Rough figures, taken from calculations and perturbed at random

1. HfO2, Ar interstitial, q = 0, monoclinic: approximate HSE06 diffusion barrier (within the (1 0 0) plane) 2.39 eV
2. α-Al2O3 [R-3c], Ca on Al's site next to Ti on Al's site: approximate HSE06 binding energy (positive if they attract) (between neutral defects) 3.49 eV